Note: every value here is a machine-learned estimate of the named method's result; none was calculated or measured. Some random noise has been added.

The entry for a Li–Li defect pair (Li<sub>i</sub>–Li<sub>i</sub>) in diamond-cubic Ge (Fd-3m) records the ML-hybrid DFT (HSE06) binding energy (> 0 is attractive) for neutral pair from neutral constituents as 0.82 eV.
For the defect in α-Ge made by adding H at an interstitial site to a single B2V defect (remark: all defects neutral), ML-hybrid DFT (HSE06) gives the incremental interstitial binding energy as 3.26 eV.
For a layer of RuAl (110) on a substrate of Hf-terminated SrHfO₃ (101) (orthorhombic perovskite type) with a sheet density of 4.5e14 H atoms per cm² sandwiched between them (remark: not checked against measurements), the separation energy per unit area (after relaxation, impurity kept on the side that minimizes the energy) expected from ML-DFT (r2SCAN) is 0.97 J/m^2.
ML-hybrid DFT (HSE06) puts the binding energy (positive if they attract) (between neutral defects) for Cl on N's site next to Si on N's site in wurtzite AlN (P63mc) at about 3.8 eV.
The ML-DFT (r2SCAN) data give the segregation energy (negative when the best interface site is more stable than a site inside the semiconductor) for a single Ga atom replacing Si in the interfacial region of V (bcc)/SiGe (110) (remark: an idealized interface) as -0.4 eV.
ML-DFT (r2SCAN) | an extra C atom between lattice sites sitting between the PtGe₂ film and the Si (110) surface (remark: an idealized interface) | segregation energy (dopant energy at the best interface site minus that inside the semiconductor) | -2.0 eV
With ML-hybrid DFT (HSE06), the binding energy of the complex for neutral pair from neutral constituents (positive means attraction) for Pd at the Ge position paired with Re at the Ge position (Pd<sub>Ge</sub>–Re<sub>Ge</sub>) in zincblende SiGe (F-43m, no. 216, long-range-ordered alloy) is about 0.34 eV.
[ML-DFT (r2SCAN)] The interfacial segregation energy (energy at the preferred interface site, taking the semiconductor interior as zero) for Se at a site normally held by Si at the interface that SiGe (110) forms with ZrGe (remark: an idealized interface) is -2.1 eV.
Note that the ML-DFT (r2SCAN) work of separation for an overlayer of Ir (001) on TiO₂ (100) (rutile structure) with a sheet density of 4.9e14 N atoms per cm² at the buried interface (remark: not checked against measurements) is 0.31 J/m^2.
In the ML-DFT (r2SCAN) description of an interstitial Al atom where Na (bcc) meets Si (110) (remark: an idealized interface), the segregation energy (final minus initial energy as the dopant leaves the semiconductor interior for the best interface site) is -2.0 eV.
In ML-DFT (r2SCAN), the segregation energy per dopant atom associated with one C atom in an interstitial position at the interface that Si (100) forms with amorphous Sn₀.₆Zn₀.₄O₁.₆ (remark: an idealized interface; a learned potential made the glass) is -0.2 eV.
In this work, the E_b (neutral defects, energy released on pairing) for a Mn–Pd defect pair (Mn(Al)–Pdᵢ) in rhombohedral perovskite LAO at the ML-hybrid DFT (HSE06) level is 1.24 eV.
Here the interfacial work of separation (both surfaces relaxed, impurity retained by the one that binds it more strongly) for the CoAl (110)/MoB₂ (101̄4) (rhombohedral MoB₂ type) junction incorporating 1.1e15 O atoms per square centimetre (remark: not checked against measurements) is given by ML-DFT (r2SCAN) as 0.8 J/m^2.
The short answer is that the ML-hybrid DFT (HSE06) binding energy (positive if they attract) (between neutral defects) for the complex formed by a H interstitial and substitutional vanadium in diamond-cubic Ge is 1.5 eV.
Within ML-hybrid DFT (HSE06), the neutral-pair binding energy for substitutional Bi on the S site directly beside one Fe atom in place of a host Mo atom in monolayer MoS₂ comes to 1.37 eV.
